Estimates, from a fitted model

For each compound: ML-estimated Vickers hardness H_V [GPa]; ML-estimated thermal conductivity [W/(m K)]; ML-estimated formation energy [eV per atom]; ML-estimated Debye temperature [kelvin]
Rb3Sb0.95P0.05 | 0.53 0.63 -0.46 127
tetragonal ScB4 (P4/mbm) | 31.5 56 -0.61 1019
Ba5P3O12F | 4.04 1.71 -3.33 361
CaAs2O10 | 2.53 2.37 -1.19 290
Nb0.2V0.8N0.98 | 15.3 20.1 -1.14 704
monoclinic Zr2Nb2P3 (C2/m) | 9.9 13.5 -1.22 445
Hf0.7Ti0.3C | 28.0 32.6 -1.04 615
NaTi10GaTe8S3 | 3.84 1.13 -1.04 271
As0.1W0.9B2 | 23.2 35.0 -0.31 616
SiB2Ir5 | 12.5 14.9 -0.33 305
Nd2HfAg9Sb3S14 | 1.37 0.265 -0.72 202
VBi2O5 | 3.03 1.51 -1.76 280
Rh9PtMn10 | 4.44 28.5 -0.34 379
MgPd4 | 2.11 56 -0.37 287
Gd2Mn2O7 | 13.1 4.23 -2.88 526
C3N | 16.1 36.4 0.19 520
IrN6 | 4.63 9.7 0.69 276
Eu2LuFeSn2O10 | 10.9 3.30 -2.78 433
Ti2ZnTe (P63/mmc) | 3.71 4.64 -0.56 299
CuNbSe | 3.90 3.52 -0.52 249
Bi1.71Sb0.29Pt | 4.95 5.6 -0.33 198
Ag1.99Cu0.01Cd0.95Fe0.05PdS4 | 1.58 0.98 -0.32 195
Y1.8La1.2Co5O12 | 12.2 4.20 -2.32 509
cubic LaSiAu2 (Fm-3m) | 3.62 13.0 -0.73 184